Surrogate-model predictions

Q: What does estimated HSE06 give for the nearest-neighbour pair of interstitial Fe and C on the O sublattice in monoclinic HfO2 (remark: shallow levels aren't counted)?
A: The E(+6/+4) − E_VBM is 1.99 eV.

Q: What does ML-HSE06 give for the first-neighbour pair formed by interstitial F and a single Mg atom replacing Ga in zinc-blende GaP (F-43m) (remark: shallow levels aren't counted)?
A: The (0/-2) level measured from the valence band maximum is 0.86 eV.

Q: What does ML-HSE06 give for a complex of Mo replacing a Sr atom and a Re_Ti substitution in tetragonal SrTiO3 (I4/mcm) (remark: shallow levels aren't counted)?
A: The +5/+4 level relative to the VBM is 2.06 eV.

Q: What does estimated HSE06 give for Y on Mg's site next to Zr on Mg's site in MgO (Fm-3m) (remark: shallow levels aren't counted)?
A: The +3/+2 thermodynamic level (from VBM) is 4.22 eV.

Task: estimate the surrogate HSE06 result for the nearest-neighbour configuration of Mn on the Al sublattice and Y at a site normally held by Al in wurtzite AlN (remark: shallow levels aren't counted).
Answer: position of the +2/+1 level above the VBM 0.66 eV

Task: estimate the estimated HSE06 result for Se on N's site next to Sn on Ga's site in wurtzite GaN (P63mc) (remark: shallow levels aren't counted).
Answer: ε(+2/+1) − E_V 3.14 eV

Q: What does estimated HSE06 give for a nearest-neighbor pair of a Nb atom occupying an In site and Mg at an In site in In0.5Ga0.5As, with In and Ga in alternate (001) planes (the real alloy is mostly random) (remark: shallow levels aren't counted)?
A: The thermodynamic charge transition level (+1/-1) from the valence band is 0.54 eV.

Task: estimate the estimated HSE06 result for the Ge_In substitutional defect directly beside substitutional B on the In site in bixbyite In2O3 (remark: shallow levels aren't counted).
Answer: +2/+1 level relative to the VBM 0.58 eV

Task: estimate the surrogate HSE06 result for a complex of substitutional carbon on the lanthanum sublattice and carbon at an oxygen site in A-La2O3 (remark: shallow levels aren't counted).
Answer: ε(+7/+5) referenced to the valence band edge 1.9 eV

Task: estimate the ML-predicted HSE06 result for beryllium substituting for zirconium paired with silicon in place of one hafnium atom in HfZrO4 (Pc) (an ordered alloy) (remark: shallow levels aren't counted).
Answer: thermodynamic charge transition level (+2/+1) from the valence band 0.68 eV

Task: estimate the ML-estimated HSE06 result for B in place of one C atom paired with a vacant C site in C (Fd-3m) (remark: shallow levels aren't counted).
Answer: ε(0/-1) referenced to the valence band edge 1.56 eV

Q: What does surrogate HSE06 give for In on Si's site next to Pd on Si's site in diamond cubic Si (Fd-3m) (remark: shallow levels aren't counted)?
A: The position of the +1/0 level above the VBM is 0.45 eV.

Q: What does ML-DFT-HSE06 give for a substitutional Sc impurity at the Zn site complexed with vanadium at an interstitial site in B4 ZnO (remark: shallow levels aren't counted)?
A: The trap level Et − Ev (+2/+3) is 1.39 eV.

Q: What does estimated HSE06 give for P on Si's site next to a vacancy of Si in 4H-SiC (remark: shallow levels aren't counted)?
A: The +1/0 thermodynamic level (from VBM) is 0.66 eV.

Task: estimate the ML-estimated HSE06 result for an O interstitial beside a missing Sc atom in cubic Sc2O3 (Ia-3) (remark: shallow levels aren't counted).
Answer: thermodynamic charge transition level (+2/+1) from the valence band 0.69 eV

Task: estimate the ML-estimated HSE06 result for a complex of the O vacancy and Ga substituting for Be at nearest-neighbour separation in bromellite (BeO) (remark: shallow levels aren't counted).
Answer: ε(-1/-2) − E_V 8.01 eV

Task: estimate the ML-predicted HSE06 result for the Nb_Si-V_N complex in β-Si3N4 (remark: shallow levels aren't counted).
Answer: location of ε(-2/-3) above the valence band edge 5.39 eV

Task: estimate the surrogate HSE06 result for Ga on Si's site next to interstitial N in α-quartz SiO2 (remark: shallow levels aren't counted).
Answer: +2/+1 level relative to the VBM 0.28 eV

Q: What does ML-HSE06 give for Nb on Ge's site next to W on Ge's site in rutile GeO2 (remark: shallow levels aren't counted)?
A: The +3/+2 ionization level above the VBM is 2.28 eV.

Task: estimate the surrogate HSE06 result for P on S's site next to interstitial O in 2H-MoS2 (P63/mmc) (remark: shallow levels aren't counted).
Answer: 0/-1 ionization level above the VBM 0.19 eV

Task: estimate the surrogate HSE06 result for a lanthanum vacancy beside chlorine substituting for oxygen in rhombohedral LaAlO3 (remark: shallow levels aren't counted).
Answer: thermodynamic charge transition level (+2/+1) from the valence band 0.26 eV

Task: estimate the ML-HSE06 result for Mg on Y's site next to Si on Y's site in cubic Y2O3 (Ia-3) (remark: shallow levels aren't counted).
Answer: +2/+1 level, VBM-referenced 0.92 eV

Task: estimate the ML-predicted HSE06 result for Br on S's site next to a vacancy of Zn in zinc-blende ZnS (remark: shallow levels aren't counted).
Answer: +1/-1 ionization level above the VBM 0.58 eV

Q: What does estimated HSE06 give for a complex of an Y_Zr substitution and an extra, interstitial Co atom in zircon-type ZrSiO4 (remark: shallow levels aren't counted)?
A: The energy of the 0/-1 transition above the valence band top is 5.66 eV.